Estimates from a network trained on simulations for real and hypothetical materials (not simulated directly)

ML-r²SCAN+rVV10 with HSE06 band edges gives a Si atom occupying an Al lattice site in AuAlTe₂ (space group Ibam) (remark: further charges may be stable) a transition level above valence band (+1/0) of 1.27 eV. ML-r²SCAN with HSE06 band edges gives a S atom occupying a N lattice site in BeSnN₂ (space group P3m1) (remark: further charges may be stable) a transition level above valence band (+1/0) of 2.74 eV. ML-r²SCAN with HSE06 band edges gives interstitial Sc in Lu₃ScO₆ (space group Cmc2₁) (remark: further charges may be stable) a transition level above valence band (+1/0) of 4.73 eV. ML-r²SCAN with HSE06 band edges predicts that Ca on the Li site in Li₃Ca₂PaSe₆ (space group C2/m) (remark: further charges may be stable) has a transition level above valence band (+1/0) of 2.26 eV. ML-HSE predicts that a C vacancy defect in ZnAl₂GeC₄ (space group I4̄2m) (remark: further charges may be stable) has a transition level above valence band (+1/0) of 1.09 eV. ML-r²SCAN+rVV10 with HSE06 band edges predicts that B on Se's site in BaB2Se4 (space group Cccm) (remark: further charges may be stable) has a transition level above valence band (+1/0) of 1.56 eV. ML-HSE gives a Pu atom occupying a Sr lattice site in Ba₅SrTe₆ (space group C2/m) (remark: further charges may be stable) a transition level above valence band (+1/0) of 0.68 eV. ML-r²SCAN with HSE06 band edges gives interstitial H in YAgO₂ (space group P6₃/mmc) (remark: further charges may be stable) a transition level above valence band (+1/0) of 2.41 eV.